Learned estimates of DFT results for known or invented materials:

We ran ML-r2SCAN on the (0001) facet of Ga2TiO6 [P-31m, No. 162] and found that its ionization potential is 8.05 eV.

We ran ML-r2SCAN+rVV10 with HSE06 band edges on monolayer α-In2Se3 (octahedral In down) supported on NbSe2 (remark: this method failed a lab check) and found that its n-type Schottky barrier height is 0.34 eV.

We ran ML-r2SCAN with HSE06 band edges on Ta2Ni on Si(110) (remark: this method failed a lab check) and found that its n-type Schottky barrier height is 0.49 eV.

When CoZr7O16 [P1, No. 1] is calculated with ML-r2SCAN, the shear elastic modulus is 83 GPa.

When Si at infinite dilution in fcc aluminium is calculated with ML-r2SCAN, the heat of solution ΔH_sol from the pure element is 0.66 eV.

We ran ML-r2SCAN with hybrid band edges on a-InLaO3 on a GaN substrate (remark: a learned potential made the glass; this method failed a lab check) and found that its barrier height for electrons going from GaN to InLaO3 is -0.19 eV.

We ran ML-r2SCAN+rVV10 on monolayer MoSSe (Se side down) supported on Ta2Se and found that its ideal work of separation (unrelaxed) is 0.34 J m-2.

We ran an ML model of the study of a defect (r2SCAN+rVV10, against HSE06's band edges) on interstitial Mg in Ga2BiP [I-42d] (remark: further charges may be stable) and found that its mid-gap defect formation energy in the most favourable chemical-potential limit is 1.82 eV.

When CdMn5Cl12 [C2/m, No. 12] is calculated with ML-r2SCAN+U+rVV10 and HSE06, the electronic contribution to the dielectric constant is 3.18.

When Hg0.5Cd0.5S/In0.625Al0.375P0.5Sb0.5 grown on InP(110) is calculated with ML-HSE06 + spin-orbit coupling (remark: this method failed a lab check), the barrier height for electrons going from Hg0.5Cd0.5S to In0.625Al0.375P0.5Sb0.5 is 1.14 eV.

When the P-6m2 MoC(10-10)/F-43m InAs(110) interface is calculated with ML-r2SCAN+rVV10 with HSE06 band edges (remark: this method failed a lab check), the n-type Schottky barrier height is -0.59 eV.

We ran ML-r2SCAN on Sc5In2Pb2 [Cmce, No. 64] and found that its predicted electronic band gap is 0.00 eV.

When the a-Al2O3–largely disordered Zr3Hf interface is calculated with ML-r2SCAN (remark: a learned potential made the glass; this method failed a lab check), the effective gate work function φm,eff is 3.60 eV.

When As8Se3S9 [P-1] is calculated with ML-HSE06+D3, the predicted electronic band gap is 1.77 eV.

We ran ML-r2SCAN on BaGaF5 [P2_12_12_1, No. 19] (remark: without LO-TO splitting) and found that its highest optical phonon frequency at Γ is 595 cm^-1.

When the (110) surface of HfV4NiRu2 [C2] is calculated with ML-r2SCAN, the vacuum work function is 3.98 eV.

We ran ML-r2SCAN on the a-HfO2–largely disordered Re3Y interface, with 4.5 interfacial O atoms per nm² (remark: a learned potential made the glass; this method failed a lab check) and found that its effective gate work function φm,eff is 3.76 eV.

We ran ML-r2SCAN on Ag2VO3F [P2_1/c, No. 14] and found that its predicted electronic band gap is 1.66 eV.

When CaMg2 [P6_3/mmc, No. 194] is calculated with ML-PBEsol + spin-orbit coupling, the bulk resistivity at room temperature is 13.9 μΩ·cm.

When AlAs0.0625P0.9375/MgS0.5Se0.5 grown on GaAs(001) is calculated with ML-HSE06 + spin-orbit coupling (remark: this method failed a lab check), the barrier height for electrons going from AlAs0.0625P0.9375 to MgS0.5Se0.5 is 0.58 eV.

We ran ML-r2SCAN on Na2PtO3 [C2/m, No. 12] (temperature: 300 K) and found that its κ_lat without phonon-isotope scattering is 10.7 W/m·K.

We ran ML-r2SCAN, quasi-harmonic to first order on ZnGdO(BiO3) [Pnma, No. 62] and found that its r2SCAN-calculated average linear thermal expansivity at T = 300 K is 7.8 ×10⁻⁶ K⁻¹.

When the (110) surface of MgZn2O3 [Imm2] (from the bulk band edges) is calculated with ML-r2SCAN+rVV10, the ionization potential is 6.04 eV.

When GeSbSe glass (atomic ratio Ge:Sb:Se = 16:22:62) is calculated with ML-r2SCAN+D3 (remark: a learned potential made the glass), the ΔEf is -0.19 eV atom⁻¹.

When the a-SiO2–IrCa interface is calculated with ML-r2SCAN (remark: a learned potential made the glass), the work of separation W_sep without relaxation is 1.99 J m-2.

When NaRa2IO6 [P2_1/c, No. 14] (temperature: 300 K) is calculated with ML-r2SCAN, the κ_lat without phonon-isotope scattering is 1.40 W/m·K.

We ran ML-r2SCAN+rVV10 with HSE06 band edges on P-6m2 NbN(10-10) on Cmc21 Si2N2O(110) (remark: this method failed a lab check) and found that its n-type Schottky barrier height is 4.61 eV.

When Cl on Se's site in TmAgSe2 [P212121] is calculated with ML-r2SCAN with HSE06 band edges (remark: further charges may be stable; 4f levels left out), the transition level ε(0/-1) measured from the VBM is 2.07 eV.

When Al0.9375Ga0.0625N/In0.125Al0.375Ga0.5N grown on Al0.1875Ga0.8125N(10−10) is calculated with ML-HSE06 + spin-orbit coupling (remark: this method failed a lab check), the barrier height for electrons going from Al0.9375Ga0.0625N to In0.125Al0.375Ga0.5N is -1.06 eV.

When a titanium substitutional on niobium in Rb2AgNbS4 [Fddd, No. 70] (Δμ at the growth limit of lowest defect ΔHf) is calculated with ML-r2SCAN+rVV10 with HSE06 band edges (remark: further charges may be stable), the formation energy with the Fermi level at midgap is 0.19 eV.

When Y2Cr3BiW3O18 [P4_2nm, No. 102] is calculated with ML-r2SCAN+U (remark: without LO-TO splitting), the highest optical phonon frequency at Γ is 886 cm^-1.

When the (110) surface of Nb2NiPt9 [P4/mmm] is calculated with ML-r2SCAN, the vacuum work function is 4.98 eV.